Estimated by a model fitted to DFT

Within ML-estimated HSE, a N_{C}-Li_{i} pair in 4H-SiC (P6_3mc) is found to have a binding energy (positive if they attract) (between neutral defects) of 1.25 eV.